Neural-network predictions for known or invented materials (not calculations).

| Crystal | Symmetry | Case | Method | Remark | Result |
|---|---|---|---|---|---|
| Cr1 Ga1 Zn1 | P1 | - | ML-r2SCAN | - | lowest principal unscreened plasma frequency 2.04 eV |
| PtZr4N3 | P63/mmc | - | ML-r2SCAN | - | lowest principal unscreened plasma frequency 3.31 eV |
| O20 Pb9 Ti1 | C2/m | at 300 K | ML-r2SCAN | - | 90% quantile of the κL-weighted phonon frequency distribution 174 cm⁻¹ |
| BSb | P63mc | - | ML-r2SCAN | - | maximum piezoelectric energy-harvesting figure of merit (FOM) 0.43 GPa |
| Cu6 Mo2 V4 W2 Zn3 | Pmma | - | ML-r2SCAN | - | cohesive energy including spin-orbit coupling 4.32 eV per atom |
| Pb2CuCl6 | P21/c | - | ML-r2SCAN+U+rVV10 shifted to the HSE06 gap | - | refractive index extrapolated to infinite wavelength 2.05 |
| As5 Ni4 Y2 | I4/mmm | - | ML-r2SCAN | - | absorptive part ε2 of the complex permittivity for 633 nm light 14.8 |
| tetragonal MoO2(001) deposited on cubic GaAs(111)A, coincidence cell 3 | - | - | ML-r2SCAN+rVV10 | - | interface dipole potential -0.25 eV |
| Ga2 S5 Sr1 Zn1 | P212121 | - | ML-r2SCAN+rVV10 shifted to the HSE06 gap | - | E_onset (direct absorption, α = 10/μm) 4.38 eV |
| Ir1 Nb1 P1 | Pnma | - | ML-r2SCAN | - | Debye temperature θD from the average phonon frequency 407 K |
| MgSe0.875Te0.125/AlAs0.8125Sb0.1875 on GaAs(001) | - | - | ML-HSE06+SOC | - | estimated bandgap of AlAs0.8125Sb0.1875 1.54 eV |
| Ge2 In3 Sn2 | Amm2 | - | ML-r2SCAN | - | absorption cross section per unit volume of a small sphere in water from 400 to 700 nm 7.11 μm²/μm³ |
| Bi(0001) coating on VB(111) | - | - | ML-r2SCAN+rVV10 | this method failed a lab check | θc 0 ° |
| Pt3Sn(111) coating on B2O3(01−11) | - | - | ML-r2SCAN+rVV10 | this method failed a lab check | work of adhesion (limited to the metal's work of cohesion) 0.364 J m-2 |
| O4 Rh2 Ta1 | Fddd | - | ML-r2SCAN | - | total density of states (TDOS) at EF 0.227 per eV per atom |
| Au3 Cr7 O12 | P-31m | - | ML-r2SCAN+U+rVV10 | - | valence-band hole effective mass within the ab plane 1.77 mₑ |
| K3AsO4 | P63 | - | ML-r2SCAN | - | E_bind of the hole polaron 395 meV |
| interface of Ga0.5625In0.4375As with In0.6875Ga0.3125As0.5P0.5 on InP(001) | - | - | ML-HSE06+SOC | - | estimated bandgap of In0.4375Ga0.5625As 0.63 eV |
| (ClOF2)(AsF6) | P21212 | - | ML-r2SCAN+rVV10 | - | cohesive energy 2.88 eV per atom |
| Ca6 In2 O7 Pb9 | C2/m | - | ML-r2SCAN+rVV10 | - | cohesive energy 4.41 eV per atom |
| Ag2 Mn1 | Pnma | neutral point defect V_Ag, Ag-rich | ML-r2SCAN | - | ΔM_net 0.09 Bohr magnetons |
| Ag12RuSF17 | P63/mcm | - | ML-r2SCAN | - | vibrational free energy at 1000 K -411 meV/atom |
| Na2AlSi2S6 | Fmm2 | interstitial S, in the growth that favours it most | ML-r2SCAN with HSE06 band edges | further charges may be stable | defect formation energy ΔHD,q (q = +2, EF = EV) 0.00 eV |
| Al3 Fe1 Ga2 O24 V6 | Fmm2 | - | ML-r2SCAN+U and HSE06 | - | infrared intensity sum 40637 km/mol |
| La3 Zn2 | R-3c | - | ML-r2SCAN | - | lowest principal unscreened plasma frequency 2.29 eV |
| B2 Gd1 Os2 | P1 | - | ML-r2SCAN | - | hyperbolic bandwidth 0.000 eV |
| Ba2 Cu1 Fe1 Pd2 Si2 | P4mm | - | ML-r2SCAN | - | maximum Drude plasma frequency 3.21 eV |
| Hf3Ga2Co3Pd3Pt | P4mm | - | ML-r2SCAN | - | sound velocity vT (shear mode) 2.25 km s⁻¹ |
| Nb1 O12 P3 Zr1 | R3c | - | ML-r2SCAN shifted to the HSE06 gap | - | Abbe's number 27.8 |
| Cd1 Zn1 | Cmcm | - | ML-r2SCAN | - | reflectivity at 633 nm 78.9 % |
| In3 Ni2 Y3 | P-62m | - | ML-r2SCAN | - | imaginary part of the interband dielectric function at 0.5 eV 59 |
| In2 Sc1 Y1 Zn2 | P63/mmc | - | ML-r2SCAN | - | modulus of elasticity in tension 120 GPa |